ML estimates for known or invented materials (not first-principles results).

When a N atom occupying an O lattice site (N_O) in Cs₅BiMo₄O₁₆ [C2/c] (at the defect's most favorable μ limit) is calculated with ML-r2SCAN with HSE06 band edges (remark: further charges may be stable), the formation energy for EF in the middle of the band gap is 2.70 eV. We ran ML-DFT-HSE06 on Li₃Hf₂Ag₃F₁₄ [Cm] and found that its predicted electronic band gap is 4.69 eV.